(Be,C)Ox-inserted amorphous SiO2/HfO2 (inserted cations: 75% Be, 25% C) by ML-r²SCAN (remark: a learned potential made the glass; this method failed a lab check; the HfO2 is largely crystalline) -> threshold shift 0.06 V
CaCuSi2 (P4/nmm), Cu and Si on each other's sites, charge: 0 by ML-r²SCAN -> energy to exchange two nearby atoms 0.7 eV
CsF (cesium fluoride) (Fm-3m, No. 225), (111)-oriented surface by ML-r²SCAN -> surface energy 0.2 J/m2
crystalline Hf3TaC4/ZrO2, with 2 interfacial O atoms per nm² by ML-r²SCAN (remark: a learned potential made the glass; this method failed a lab check) -> effective work function 4.7 eV
ReAl6 (Cmcm) by ML-r²SCAN -> predicted band gap 0.0 eV
Ca2GaTaO6 (I4/m), Cr on Ta's site, in the growth that favours it most by ML-r²SCAN with HSE06 band edges (remark: further charges may be stable) -> formation energy with Fermi level in mid gap -0.1 eV
I41md NbP(001) on I-42m NiSi3P4(102) by ML-r²SCAN+rVV10 with HSE06 band edges (remark: this method failed a lab check) -> electron barrier 0.6 eV
KTaO3/BiAl0.25Sc0.75O3 heterojunction, strained to Sr0.5Ca0.5HfO3 (001) by an ML model of a dielectric-dependent hybrid + SOC (remark: this method failed a lab check) -> electron barrier from the first layer into the second 0.4 eV
W3V on amorphous ZrO2 by ML-r²SCAN (remark: a learned potential made the glass; this method failed a lab check) -> effective work function 4.0 eV
Pd5RuSb (P4/mmm, No. 123) by ML-r²SCAN -> plasma frequency 3.6 eV
HfZrV6TeN (R-3m), (11-20) surface by an ML model of the study of adsorption in HSE06+D4 (starting from r²SCAN's structures) -> adsorption energy of H2O by HSE06+D4 -1.2 eV
CdLaO6SbSr (Pc, No. 7) by ML-r²SCAN -> predicted band gap 3.2 eV
AgCl6Cs2Y (Fm-3m, No. 225) by ML-HSE -> electronic permittivity 2.9
HfLaN2 (Pmmn, No. 59), neutral vacant N site (Va(N)), N-rich by ML-r²SCAN -> formation energy 3.9 eV
amorphous B18.9Si15.2Sc3O63 by ML-r²SCAN+rVV10 (remark: a learned potential made the glass) -> density 2.1 g/cm³
Nb3In/Ge(100) Schottky contact by ML-r²SCAN with HSE06 band edges (remark: this method failed a lab check) -> electron barrier 0.5 eV
H20C15BrN2O (P1) by ML-r²SCAN+rVV10 -> hole mass 11 m_e
AgTi2Zn6 (P6/mmm, No. 191) by ML-r²SCAN -> plasma frequency 3.4 eV
MgTa4Fe5 (P4/mmm) by ML-r²SCAN, from the Fermi surface -> mean plasma frequency 2.8 eV
Hg3NbF12 (P-1) by ML-PBEsol+U (remark: without LO-TO splitting) -> highest zone-center phonon frequency 650 cm-1
amorphous germanium-silicon-tellurium-selenium (8 at.% Ge, 14 at.% Si, 52 at.% Te and 26 at.% Se) by ML-r²SCAN+D3 (remark: a learned potential made the glass) -> formation energy -0.1 eV/atom
MgAg4Zn4 (I4/mmm) by ML-r²SCAN -> plasma frequency 8.2 eV
C12H12PbCl2N2O2 (P-1), H vacancy by ML-r²SCAN+rVV10 with HSE06 band edges (remark: further charges may be stable) -> transition level above valence band (+1/0) 2.0 eV
Co2Ir8Mo24Pt3 (Cm, No. 8) by ML-GGA-PBEsol -> predicted band gap 0.0 eV